Properties predicted by machine learning for materials that may not exist (not simulated directly):

ML-r²SCAN+rVV10 with HSE06 band edges predicts that the Pnnm RuAs₂(010)/I4̄2d SiO₂(001) interface has a valence band offset of RuAs₂ with respect to SiO₂ of 3.41 eV. ML-HSE06 hybrid DFT gives Ge on P's site in BaP8 [P-1] (remark: further charges may be stable) a transition level ε(0/+) measured from the VBM of 0.20 eV. ML-r²SCAN with HSE06 band edges predicts that AlN(101̄0) with a LaB₆ overlayer (remark: this method failed a lab check) has a ΦBn of 2.41 eV. ML-HSE06 hybrid DFT predicts that Al_Zn in ZnHg₂Se₃ [Imm2, #44] (remark: further charges may be stable) has a transition level ε(0/+) measured from the VBM of 0.52 eV. ML-r²SCAN+rVV10 with HSE06 band edges predicts that Zn on Ba's site in Ba2CdZnO4 [I-42m] (in the growth that favours it most) (remark: further charges may be stable) has a formation energy with the Fermi level at midgap of 1.58 eV. ML-r2SCAN meta-GGA gives TiBe₂N₂ [P6₃/mmc, #194] (300 K) a lattice thermal conductivity without isotope scattering of 57 W/mK. ML-r²SCAN+rVV10 predicts that SnAu₄BaSb₂ [P3m1, #156] has a formation energy per atom of -0.36 eV per atom. ML-r²SCAN+rVV10 gives SnSrTl₂Cl₆ [R3, #146] a hole effective mass mp* of 2.89 m_e. ML-DD-RSH-CAM gives v_S in Ho₂SrS₄ [P2₁/c, #14] (remark: further charges may be stable; 4f levels left out) an acceptor ionization energy (−/0) of 3.40 eV. ML-r²SCAN+rVV10 gives Sc₇BiTe₅ [Cmcm, #63] a predicted energy band gap of 0.00 eV. ML-r2SCAN meta-GGA predicts that Sn₃Ni₄MgLa₂ [P4̄m2, #115] has a modulus of rigidity (G) of 28.9 GPa. ML-r2SCAN meta-GGA predicts that the (001) surface plane of PdSeO₄ (palladium selenate) [C2/c, #15] (from the bulk band edges) has a VBM depth below vacuum of 7.19 eV. ML-r²SCAN+rVV10 with HSE06 band edges gives ScPO₄(100) with a Sb(0001) overlayer a ΦBn of 2.07 eV. ML-r²SCAN+rVV10 predicts that InHgAu₂ [Pmmn, #59] has a predicted energy band gap of 0.00 eV. ML-r²SCAN+rVV10 predicts that amorphous Si62C29N9 at 2.428 g/cm³ (remark: a learned potential made the glass) has a per-atom formation energy of 0.11 eV per atom. ML-r²SCAN+rVV10 gives I4/mmm In(101) on P-3m1 BaMg2P2(10-11), fit 4 (remark: this method failed a lab check) an interfacial work of separation of 0.71 J m⁻². ML-HSE06+SOC gives the junction between GaAs₁₋ₓSbₓ (x = 0.0625) and InP, (110) orientation, at the in-plane lattice constant of Ge (remark: this method failed a lab check) a conduction band offset of InP with respect to GaAs₀.₉₃₇₅Sb₀.₀₆₂₅ of -0.09 eV. ML-HSE06+SOC predicts that the junction between GaAs and In₀.₅₆₂₅Al₀.₄₃₇₅As₀.₃₇₅P₀.₆₂₅, (001) orientation, at the in-plane lattice constant of In₀.₀₆₂₅Al₀.₉₃₇₅As (remark: this method failed a lab check) has a valence band offset of GaAs with respect to In₀.₅₆₂₅Al₀.₄₃₇₅As₀.₃₇₅P₀.₆₂₅ of 0.46 eV. ML-r2SCAN meta-GGA gives Va_O (q = 0) in Cu₂V₃ScI₂O₁₀ [P1, #1] (O-rich regime) a defect formation enthalpy ΔHf of 3.39 eV. ML-r²SCAN with hybrid band edges predicts that amorphous Al0.8Hf0.2O1.6 on InGaP2 (remark: a learned potential made the glass; this method failed a lab check) has a conduction band offset (Al₀.₈Hf₀.₂O₁.₆ relative to InGaP₂) of 2.34 eV. an ML model of a dielectric-dependent hybrid+SOC predicts that the junction between La₀.₅Y₀.₅Ga₀.₂₅Sc₀.₇₅O₃ and BaHfₓSn₁₋ₓO₃ (x = 0.5), (001) orientation, at the in-plane lattice constant of SrSnO₃ (remark: this method failed a lab check) has a conduction band offset of BaHf₀.₅Sn₀.₅O₃ with respect to La₀.₅Y₀.₅Ga₀.₂₅Sc₀.₇₅O₃ of 0.00 eV. ML-r²SCAN+rVV10 with HSE06 band edges gives Pnma NiSi(001) on a Fd3̄m La₂Sn₂O₇(100) substrate (remark: this method failed a lab check) a ΦBn of 0.67 eV. ML-HSEsol predicts that ZrHfN₂ClBr [R3̄, #148] has a formation energy per atom of -1.96 eV per atom. ML-r²SCAN+U gives MgTiO(HO3) [P21/c] a predicted energy band gap of 3.22 eV.